These calculated values have been blurred a little, so none is exact

| Formula | Symmetry | System | Theory | Remark | Result |
|---|---|---|---|---|---|
| monoclinic hafnium(IV) oxide | - | complex of Hf-site Ca and a Cu interstitial defect | approximate HSE | - | transition level above valence band (-1/-3) 5.18 eV |
| bixbyite diindium trioxide | Ia-3 | complex of O-site C and In-site Mg | approximate HSE | C_O–Mg_In(+3) has rearranged away from the named sites | binding energy (positive if they attract) (between neutral defects) 3.35 eV |
| theta-Al2O3 | C2/m | Mg on Al's site next to a vacancy of Al | approximate HSE | Mg_Al–v_Al(-3) may not be converged; Mg_Al–v_Al(-4) may not be converged; Mg_Al–v_Al can rearrange into a lower defect | transition level above valence band (-3/-4) 3.35 eV |
| baddeleyite (zirconium(IV) oxide) | - | complex of Zr-site Ca and O-site N | approximate HSE | the host may rearrange around Ca_Zr–N_O(0); the host may rearrange around Ca_Zr(0) | binding energy (positive if they attract) (between neutral defects) 2.76 eV |